Learned estimates of DFT results for known or invented materials (not simulated directly)

NaMnInF6 (P-31c) / ML-r2SCAN+U shifted to the HSE06 gap / no(589 nm): 1.48
PuSrO2N (P4/mmm) / ML-r2SCAN shifted to the HSE06 gap / no(589 nm): 2.57